Rough figures, taken from calculations and perturbed at random.

In the case of Bi in place of As at the interface of In0.25Ga0.75As on GaAs(001) (1.56×10¹⁴ per cm²), the impurity segregation energy (interface minus bulk GaAs) from approximate r2SCAN is 0.04 eV.
Using approximate r2SCAN, we find that the ΔE_seg (bulk Si → interface) for Pb in place of Ge or Si at the interface of Si0.5Ge0.5 on Si(001) (1.69×10¹⁴ per cm²) (remark: the alloy is an ordered stand-in) is about -0.02 eV.
Entry for Sn in place of Ge or Si at the interface of Si0.5Ge0.5 on Si(110) (1.19×10¹⁴ per cm²) (remark: the alloy is an ordered stand-in): approximate r2SCAN impurity segregation energy (interface minus bulk Si0.5Ge0.5) = about 0.04 eV.
For Al- or Ga-site Si at the AlAs-on-GaAs(001) interface (areal density 1.56 × 10¹⁴ cm⁻²), we find the approximate HSE06 impurity segregation energy (interface minus bulk AlAs) to be about 0.1 eV.
The ΔE_seg (bulk Si → interface) obtained with approximate r2SCAN for P substituting for Ge or Si at the Si0.5Ge0.5/Si(111) heterointerface (areal density 1.95 × 10¹⁴ cm⁻²) (remark: the alloy is an ordered stand-in) is 0.0 eV.
Note on Ga substituting for Ge or Si at the Si0.5Ge0.5/Si(111) heterointerface (areal density 0.65 × 10¹⁴ cm⁻²) (remark: the alloy is an ordered stand-in): impurity segregation energy (interface minus bulk Si0.5Ge0.5) with approximate r2SCAN is 0.05 eV.
For the impurity segregation energy (interface minus bulk AlAs) for substitutional Bi on the As site at the AlAs/GaAs(001) interface (areal density 1.56 × 10¹⁴ cm⁻²), the approximate r2SCAN value is -0.4 eV.
Our approximate r2SCAN estimate of the ΔE_seg (bulk Si → interface) for interstitial O at the Si/Si0.75Ge0.25(001) interface (areal density 1.66 × 10¹⁴ cm⁻²) (remark: the alloy is an ordered stand-in; a nearly equal site gives another shift) is -0.03 eV.
At the approximate r2SCAN level, the impurity segregation energy (interface minus bulk In0.5Ga0.5As) for substitutional S on the As site at the In0.5Al0.5As/In0.5Ga0.5As(001) interface (areal density 1.44 × 10¹⁴ cm⁻²) is about 0.07 eV.
Within the approximate HSE06 approximation, the impurity segregation energy (interface minus bulk GaN) for interstitial H at the Al0.25Ga0.75N/GaN(0001) interface (areal density 2.85 × 10¹⁴ cm⁻²) takes the value about 0.0 eV.
For a system consisting of Ga- or In-site Al at the In0.25Ga0.75N-on-GaN(0001) interface (areal density 2.85 × 10¹⁴ cm⁻²), the approximate HSE06 impurity segregation energy (interface minus bulk In0.25Ga0.75N) is 0.1 eV.
We consider Mg substituting for Ge or Si at the Si0.5Ge0.5/Si(001) heterointerface (areal density 1.69 × 10¹⁴ cm⁻²) (remark: the alloy is an ordered stand-in), for which the approximate r2SCAN ΔE_seg (bulk Si → interface) is -0.50 eV.
Going by approximate r2SCAN, the impurity segregation energy (interface minus bulk In0.5Ga0.5As) for As- or P-site N at the In0.5Ga0.5As-on-InP(001) interface (areal density 1.43 × 10¹⁴ cm⁻²) should be -0.14 eV.
The impurity segregation energy (interface minus bulk Al0.25Ga0.75As) that approximate HSE06 assigns to substitutional S on the As site at the Al0.25Ga0.75As/GaAs(001) interface (areal density 1.56 × 10¹⁴ cm⁻²) is about -0.1 eV.
Result for Ga- or In-site Be at the In0.25Ga0.75N-on-GaN(0001) interface (areal density 2.85 × 10¹⁴ cm⁻²), approximate r2SCAN level, impurity segregation energy (interface minus bulk In0.25Ga0.75N): 0.1 eV.
